Machine-learning estimates (not first-principles results).

- Cu2ZnSiS4 [Pmn2_1, no. 31], Vac_Cu migration, ion charge: 1, path: the easiest: ML-r2SCAN on a learned potential's paths diffusion barrier 0.89 eV
- Ba2N [R-3m, no. 166], barium interstitial migration, path: the easiest: ML-r2SCAN+rVV10 on a learned potential's paths diffusion barrier 0.25 eV
- HfS [P-6m2, no. 187], Vac_S migration, path: the easiest: ML-r2SCAN on a learned potential's paths diffusion barrier 3.56 eV
- Li4Ba2SrP4 [Immm, no. 71], Vac_Sr migration, ion charge: 1, path: the easiest: ML-HSE06 on a learned potential's paths diffusion barrier 1.42 eV
- Ni3ZnO4 [Cm, no. 8], nickel interstitial migration, ion charge: 2, path: the easiest: ML-HSE06 on a learned potential's paths diffusion barrier 0.46 eV
- Sr2Ni3O5 [Cmmm], O migration by the interstitial mechanism, charge: -2, path: the easiest: ML-r2SCAN on a learned potential's paths diffusion barrier 1.50 eV
- Co2B [I4/mcm, no. 140], Vac_Co migration, path: the easiest: ML-r2SCAN on a learned potential's paths diffusion barrier 1.53 eV
- TmTaO4 [C2/c, no. 15], Vac_Tm migration, ion charge: 3, path: the easiest: ML-r2SCAN on a learned potential's paths diffusion barrier 3.26 eV
- Na4YPu3S8 [R-3m, no. 166], Vac_Pu migration, ion charge: 1, path: the easiest: ML-HSE06 on a learned potential's paths diffusion barrier 1.91 eV
- Cs4PbFeO6 [Amm2, no. 38], Vac_Cs migration, ion charge: 2, path: the easiest: ML-r2SCAN on a learned potential's paths diffusion barrier 0.57 eV
- Pt2Ga3 [P-3m1, no. 164], gallium interstitial migration, path: the easiest: ML-r2SCAN on a learned potential's paths diffusion barrier 0.38 eV
- Tl5Se2Br [I4/mcm, no. 140], bromine interstitial migration, ion charge: 1, path: the easiest: ML-HSE06 on a learned potential's paths diffusion barrier 0.37 eV